Rough figures, taken from calculations and perturbed at random

monoclinic HfO2 (P21/c), Mg at a site normally held by Hf as a nearest neighbour of N occupying one O site by approximate HSE06 => binding energy of the pair in charge state -3 -0.74 eV